Estimates, from a fitted model

Columns: ML-estimated formation enthalpy [eV per atom]; ML-estimated highest phonon frequency [cm-1]
I1 O1 Sb1 | -0.93, 520
Ba1 Ge2 O5 | -2.37, 930
intermetallic NbAl<sub>1.73</sub>Cu<sub>0.27</sub> | -0.42, 440
iron boride (Fe<sub>7</sub>B<sub>3</sub>) | -0.21, 660
potassium lead chloride (K<sub>2</sub>PbCl<sub>6</sub>) (No. 225) | -1.51, 290
intermetallic GaFe<sub>8</sub>Au | 0.00, 290
aluminum rhenium oxide (AlReO<sub>4</sub>) | -2.36, 830
Fe2S3 | -0.54, 410